Surrogate-model predictions (not simulated directly):

LiErSe2 in #122 / ML-r2SCAN / electronic permittivity by r2SCAN: 5.21
ScTiGeN in P63mc / ML-r2SCAN / estimated band gap: 0.00 eV
monolayer MoSi2N4 on TaS2 / ML-r2SCAN+rVV10 / unrelaxed work of separation: 0.32 J/m²
samarium oxyfluoride(100) surface in #129, from the bulk band edges / ML-r2SCAN (remark: 4f levels left out) / ionization potential: 5.46 eV